Rough figures, taken from calculations and perturbed at random

{"compound": "4H-SiC", "space_group": "P63mc", "system": "B on C's site next to interstitial O", "method": "approximate HSE06", "complex binding energy (isolated defects minus complex) for B_C⁰ + Oᵢ⁺ → (B_C–Oᵢ)⁺ [eV]": 3.25}
{"compound": "HfZrO4", "space_group": "Pc", "system": "Ga on Hf's site next to W on Hf's site, an ordered alloy", "method": "approximate HSE06", "remark": "some electrons of Ga_Hf–W_Hf(-4) may be the host's own; some electrons of Ga_Hf–W_Hf(-7) may be the host's own; Ga_Hf–W_Hf(-7) may not be converged; the host may rearrange around Ga_Hf–W_Hf(-7); a level of Ga_Hf–W_Hf may be missing", "transition level (4−/7−) above Ev [eV]": 5.52}
{"compound": "HfO2", "space_group": "Pca21", "system": "C on O's site next to Si on Hf's site", "method": "approximate HSE06", "complex binding energy (isolated defects minus complex) for neutral pair from neutral constituents [eV]": 1.56}
{"compound": "wurtzite AlN", "system": "Zr_Al–Hf_Al", "method": "approximate HSE06", "acceptor level (0/−) below Ec [eV]": 0.81}
{"compound": "beta-Ga₂O₃", "space_group": "C2/m", "system": "Hf_Ga–Ge_Ga", "method": "approximate HSE06", "remark": "at or just beyond a band edge in HSE06", "transition level (2+/0) above Ev [eV]": 4.63}
{"compound": "cubic Y₂O₃", "system": "point defect Si_Y", "method": "approximate HSE06", "transition level (+/−) above Ev [eV]": 4.68}
{"compound": "MgO", "space_group": "Fm3̄m", "system": "Sc_Mg–Al_Mg", "method": "approximate HSE06", "complex binding energy (isolated defects minus complex) for neutral pair from neutral constituents [eV]": -0.26}
{"compound": "wurtzite GaN", "space_group": "P63mc", "system": "O on N's site next to a vacancy of N", "method": "approximate HSE06", "complex binding energy (isolated defects minus complex) for O_N⁺ + Vac_N³⁺ → (O_N–Vac_N)⁴⁺ [eV]": -1.54}
{"compound": "CaF₂", "space_group": "Fm3̄m", "system": "O_F–La_Ca", "method": "approximate HSE06", "remark": "the host may rearrange around La_Ca–O_F(-2)", "transition level (0/2−) above Ev [eV]": 9.25}
{"compound": "quartz (SiO₂)", "space_group": "P3₂21", "system": "C_O–As_Si", "method": "approximate HSE06", "remark": "As_Si–C_O can rearrange into a lower defect", "complex binding energy (isolated defects minus complex) for neutral pair from neutral constituents [eV]": 3.05}
{"compound": "diamond cubic Si", "system": "Niᵢ–Sb_Si", "method": "approximate HSE06", "complex binding energy (isolated defects minus complex) for Sb_Si⁺ + Niᵢ⁰ → (Sb_Si–Niᵢ)⁺ [eV]": -0.12}
{"compound": "h-BN", "space_group": "P63/mmc", "system": "Si on B's site next to a vacancy of N", "method": "approximate HSE06", "complex binding energy (isolated defects minus complex) for Si_B⁺ + Vac_N⁰ → (Si_B–Vac_N)⁺ [eV]": 2.69}
{"compound": "hexagonal La2O3", "space_group": "P-3m1", "system": "Sr on La's site next to Sr on La's site", "method": "approximate HSE06", "remark": "the host may rearrange around Sr_La–Sr_La(+1); a lower state of Sr_La–Sr_La(+1) may be missing; the host may rearrange around Sr_La–Sr_La(0)", "donor level (+/0) above Ev [eV]": 1.17}
{"compound": "Si₂N₂O", "space_group": "Cmc2₁", "system": "P_Si–B_Si", "method": "approximate HSE06", "transition level (0/2−) above Ev [eV]": 5.36}
{"compound": "zinc-blende InP", "space_group": "F-43m", "system": "N on P's site next to Zn on In's site", "method": "approximate HSE06", "remark": "at or just beyond a band edge in HSE06", "acceptor level (0/−) above Ev [eV]": -0.46}
{"compound": "monoclinic ZrO₂", "space_group": "P2₁/c", "system": "Sb interstitial migration, 5+ charge state", "method": "approximate r²SCAN", "remark": "r2SCAN's barrier changed by -0.31 eV from the smaller supercell to the larger, so it may not be converged in the cell's size", "migration barrier along [1 0 1] [eV]": 2.13}
{"compound": "diamond-cubic Ge", "space_group": "Fd3̄m", "system": "Na interstitial migration, 1+ charge state", "method": "approximate r²SCAN", "migration energy (Em) for three-dimensional transport [eV]": 0.53}
{"compound": "rhombohedral LaAlO₃", "system": "Hf_Al–F_O", "method": "approximate HSE06", "double donor level (2+/+) above Ev [eV]": 5.36}
{"compound": "fcc Ir", "space_group": "Fm3̄m", "system": "diffusion of the Ag_Ir-Vac_Ir complex", "method": "approximate r²SCAN", "migration energy (Em) for three-dimensional transport [eV]": 2.66}
{"compound": "α-quartz GeO₂", "system": "point defect Mg_Ge", "method": "approximate HSE06", "remark": "the host may rearrange around Mg_Ge(0); the host may rearrange around Mg_Ge(+1)", "donor level (+/0) above Ev [eV]": 0.75}
{"compound": "corundum Al₂O₃", "space_group": "R3̄c", "system": "diffusion of the C_O-Vac_O complex, neutral charge state", "method": "approximate r²SCAN", "migration energy (Em) for three-dimensional transport [eV]": 2.52}
{"compound": "C", "space_group": "Fd3̄m", "system": "Mg_C–Be_C", "method": "approximate HSE06", "complex binding energy (isolated defects minus complex) for Fermi energy at the conduction band edge [eV]": -1.08}